# Neural-network predictions for possibly hypothetical materials (not simulated directly)

Calculations on the interface of InAlAs (In content 12.5%) with Al0.625Ga0.375As0.5Sb0.5, (001) orientation, at the in-plane lattice constant of InP with ML-HSE06 + spin-orbit coupling (remark: this method failed a lab check) yield an electron barrier from In0.125Al0.875As into Al0.625Ga0.375As0.5Sb0.5 of 0.35 eV.
Calculations on Sc3Ru2Sn [P4/mmm] with ML-DFT (r2SCAN) yield an E_form of -0.68 eV/atom.
Calculations on amorphous SiO2/HfO2 with an oxide layer of 50% C and 50% Y with ML-DFT (r2SCAN) (remark: a learned potential made the glass; this method failed a lab check; the HfO2 is largely crystalline) yield a shift in threshold voltage of -0.421 V.
Calculations on SrCaPo2O6 [Cm] with ML-hybrid DFT (HSE06) yield an estimated band gap of 2.80 eV.
With ML-r²SCAN+rVV10 with HSE06 band edges, we obtain for Fm-3m Tl2PtCl6(100) on Cmce KO(110) a hole barrier from Tl2PtCl6 into KO of -1.50 eV.
Calculations on CaMgBi3Sb2 [Immm] with ML-r²SCAN+rVV10 yield an estimated band gap of 0.00 eV.
Calculations on RbUSe3 [Pm-3m] with ML-r²SCAN+U and HSE06 yield an εs of 32.2.
Calculations on crystalline Ir3TaC4/HfO2, with 4.5 interfacial O atoms per nm² with ML-DFT (r2SCAN) (remark: a learned potential made the glass; this method failed a lab check) yield an effective metal work function of 4.52 eV.
Calculations on a (10-1) slab of Sc5Pt2 [C2/m] with ML-DFT (r2SCAN) yield an E_surf of 1.36 J m-2.
With ML-r²SCAN+rVV10, we obtain for HfSnS4 [C2/m] (at 300 K) a lattice contribution to thermal conductivity in the isotopically pure limit of 5.1 W m⁻¹ K⁻¹.
With ML-DFT (r2SCAN), we obtain for Tl3Ta on amorphous HfSiO4 (remark: a learned potential made the glass) an ideal work of separation with unrelaxed surfaces of 0.29 J m-2.
With ML-DFT (r2SCAN), we obtain for Y4ZnN2S [P-6m2] a shear modulus μ of 59 GPa.
Calculations on a film of Li(110) on lithium metasilicate-structured Li2SiO3(100) with ML-r²SCAN+rVV10 (remark: this method failed a lab check) yield an interfacial cleavage energy of 0.52 J m-2.
With ML-r²SCAN+rVV10, we obtain for a (011) slab of Nb3RhN [Cmcm] a workfunction of 4.06 eV.
With ML-r²SCAN+U, we obtain for MnSiO3 [Pnma] (remark: without LO-TO splitting) a highest optical phonon frequency at Γ of 871 cm^-1.
Calculations on In0.0625Al0.9375As/In0.125Ga0.875As on GaAs(001) with ML-HSE06 + spin-orbit coupling (remark: this method failed a lab check) yield an electron barrier from In0.0625Al0.9375As into In0.125Ga0.875As of -0.27 eV.